Output of a DFT surrogate for real and hypothetical materials (not calculations):

ML-r²SCAN+rVV10 run on Dy8PtSe4S3 in P63/mmc finished: plasma frequency = 2.47 eV
ML-PBEsol, from the Fermi surface run on CeTe2O in Cmcm finished: direction-averaged plasma frequency = 5.18 eV